Machine-learning estimates, not calculations

According to ML-HSE06, Ga substituting for Al next to a Si_O substitution in rhombohedral LaAlO3 (remark: shallow levels aren't counted) has a ε(+2/0) − E_V of 2.57 eV. At the ML-predicted HSE06 level, interstitial Fe directly beside the Ta_In substitutional defect in bixbyite In2O3 (Ia-3) shows a fixed-charge binding energy for Ta_In(+2) + Fe_i(0) → Ta_In–Fe_i(+2) of 0.05 eV. At the ML-estimated r2SCAN level, N_O + V_O complex [+1] in ZrO2 (P42/nmc) (tetragonal) shows a migration enthalpy of 1.14 eV. At the estimated HSE06 level, Zr at a site normally held by Si and P substituting for Si side by side in beta-Si3N4 shows a binding energy for P_Si(+1) + Zr_Si(0) → P_Si–Zr_Si(+1) of 0.28 eV. According to estimated HSE06, Be substituting for Cd immediately neighbouring an interstitial F atom in zinc-blende CdTe (F-43m) has a binding energy of the pair in charge state -1 of 0.08 eV. According to ML-predicted HSE06, the P_O-Te_O complex in polar orthorhombic HfO2 (Pca21) has a binding energy with pair and constituents neutral of 0.84 eV. According to ML-predicted r2SCAN, Mn_N–V_N pair in TaN (WC-type) has a migration barrier of 4.63 eV. At the estimated HSE06 level, one O atom in an interstitial position paired with substitutional Al on the Si site at nearest-neighbour distance in alpha-quartz SiO2 (remark: shallow levels aren't counted) shows a transition level for -1/-3 relative to the VBM of 5.19 eV. At the surrogate HSE06 level, a complex of Sc on the Al site and interstitial Li in wurtzite AlN shows a binding energy (positive if they attract) (Sc_Al(0) + Li_i(-1) → Sc_Al–Li_i(-1)) of 0.85 eV. At the ML-predicted HSE06 level, B on Mg's site next to Y on Mg's site in periclase (MgO) (remark: shallow levels aren't counted) shows a thermodynamic 0/-1 level above the valence band of 5.97 eV. According to estimated r2SCAN, P_Ga with a neighbouring V_Ga in charge state -1 in wurtzite GaN has a long-range migration barrier of 3.43 eV. According to ML-predicted HSE06, one Sn atom in place of a host Ge atom next to Ti on the Ge sublattice in diamond-cubic Ge has a reaction energy gain for Sn_Ge(0) + Ti_Ge(0) → Sn_Ge–Ti_Ge(0) of 0.03 eV. According to ML-predicted HSE06, a nearest-neighbor pair of an extra, interstitial Cu atom and interstitial Cu in α-Al2O3 (remark: shallow levels aren't counted) has a transition level for +5/+4 relative to the VBM of 0.22 eV. According to ML-estimated HSE06, As on Si's site next to Sc on C's site in 4H-SiC (remark: shallow levels aren't counted) has a transition level above valence band (+3/+2) of 0 eV. According to surrogate r2SCAN, the -1 state of the Br interstitial in ZnS (F-43m) (zinc-blende) has a migration barrier of 0.95 eV. According to ML-predicted HSE06, Mn on Ti's site next to Nb on Ti's site in rutile TiO2 (P42/mnm) has an association energy for Mn_Ti(+2) + Nb_Ti(+1) → Mn_Ti–Nb_Ti(+3) of -0.06 eV. According to ML-predicted HSE06, the nearest-neighbour pair of a single Zn interstitial and Se at a site normally held by O in wurtzite ZnO has a complex binding energy with E_F at mid-gap of 0.29 eV. According to ML-predicted HSE06, the Co interstitial directly beside an interstitial Be atom in wurtzite BeO (remark: shallow levels aren't counted) has a E_C − ε(-2/-3) of 0.5 eV. At the ML-HSE06 level, the 1NN complex of one S atom in place of a host As atom with an interstitial Mn atom in zinc-blende GaAs (F-43m) shows a defect-pair binding energy for S_As(+1) + Mn_i(+1) → S_As–Mn_i(+2) of -0.23 eV. At the ML-estimated HSE06 level, oxygen substituting for lanthanum paired with a tantalum atom occupying a lanthanum site in hexagonal La2O3 (remark: shallow levels aren't counted) shows a +4/+3 charge-state transition energy above the VBM of 0.63 eV. At the ML-estimated HSE06 level, the 1NN complex of Nb at a site normally held by B with one S atom in place of a host N atom in bulk hexagonal BN shows a binding energy in the neutral charge state of 2.15 eV. At the surrogate HSE06 level, the P_Ge-Sn_Ge pair in alpha-quartz GeO2 shows a fixed-charge binding energy (q = -1) of 1.15 eV. According to ML-r2SCAN, He(i) in the +2 charge state in Ga2O3 (β-phase) has a migration barrier of 0.76 eV. According to ML-predicted r2SCAN, migration of interstitial F in TaC (Fm-3m) (rock-salt) has a migration barrier of 1.14 eV.